A fitted model's guesses for real and hypothetical materials (not first-principles results)

ML-r²SCAN run on Nb3Ga (space group No. 223), Nb and Ga on each other's sites, charge: 0 finished: energy cost of swapping two nearby atoms = 0.37 eV
ML-r²SCAN run on Zn2Si6P9Pt3 (space group Imma), P and Pt on each other's sites, charge: 0 finished: energy cost of swapping two nearby atoms = 1.64 eV
ML-r²SCAN run on Tb5Rh19As12 (space group No. 189), Rh and Tb on each other's sites, charge: 0 finished: energy cost of swapping two nearby atoms = 2.94 eV
ML-r²SCAN run on CaWO4 (space group P21/c), W and Ca on each other's sites, charge: 0 finished: energy cost of swapping two nearby atoms = 3.95 eV
ML-r²SCAN run on BaPd2GaAl (space group No. 119), Al and Ga on each other's sites, charge: 0 finished: energy cost of swapping two nearby atoms = -0.10 eV
ML-r²SCAN run on Fe2Al3Sn3 (space group No. 14), Al and Sn on each other's sites, charge: 0 finished: energy cost of swapping two nearby atoms = 0.24 eV
ML-r²SCAN run on Ba4AuGa (space group No. 15), Ba and Ga on each other's sites, charge: 0 finished: energy cost of swapping two nearby atoms = 1.50 eV
ML-r²SCAN run on K2PdSi5S12 (space group P4/mbm), Pd and K on each other's sites, charge: 0 finished: energy cost of swapping two nearby atoms = 2.47 eV
ML-r²SCAN run on ordered Zr0.5Ti0.5O2 (space group No. 88), Zr and Ti on each other's sites, charge: 0 finished: energy cost of swapping two nearby atoms = 1.16 eV
ML-r²SCAN run on TiAsSe (space group Pbam), As and Se on each other's sites, charge: 0 finished: energy cost of swapping two nearby atoms = 1.00 eV
ML-r²SCAN run on BiGaTeO6 (space group P312), Ga and Te on each other's sites, charge: 0 finished: energy cost of swapping two nearby atoms = 1.88 eV
ML-r²SCAN run on SrCa6Ir (space group No. 15), Ca and Sr on each other's sites, charge: 0 finished: energy cost of swapping two nearby atoms = 0.07 eV
ML-r²SCAN run on Rb2Au3 (space group Immm), Au and Rb on each other's sites, charge: 0 finished: energy cost of swapping two nearby atoms = 2.34 eV
ML-r²SCAN run on Ba4PdPt (space group No. 74), Pt and Pd on each other's sites, charge: 0 finished: energy cost of swapping two nearby atoms = 0.05 eV
ML-r²SCAN run on ZrMn2AlC2 (space group No. 194), Mn and Zr on each other's sites, charge: 0 finished: energy cost of swapping two nearby atoms = 2.39 eV
ML-r²SCAN run on Sc2Pt4GaSn3 (space group No. 115), Ga and Sn on each other's sites, charge: 0 finished: energy cost of swapping two nearby atoms = -0.25 eV